Estimates, from a fitted model

# ML-estimated band gap [eV]
Co2As3Br 0.62
Ba4N2Cl3 1.77
MnPS (#61) 1.08
BaBi2(P2O7)2 4.15
SbI (C2/m) 0.91
EuSbTe0.7Au0.3 0.46
Cs3PW0.9Mo2.1O13 3.01
CsTl0.99K0.01V2O6 2.59
Mo0.98Fe0.02C2S2N2 2.55
barium bismuth sulfide Ba3Bi2S6 1.41
NaS0.01Cl0.99O3 7.73
Na1.86Ca1.84Sr0.16MnSe2O2 2.50
CsHSe 3.66
SnBrO 2.82
In0.85Ga0.1As0.9P0.15 0.66
cesium titanium tungsten oxide CsTi0.2W1.8O6 (#227) 3.25